Machine-learning estimates, not calculations

Q: What does ML-predicted HSE06 hybrid DFT give for the complex formed by the iron interstitial and aluminum at the silicon position in 4H-CSi (remark: shallow levels aren't counted)?
A: The E_CBM - E(0/-1) is 0.42 eV.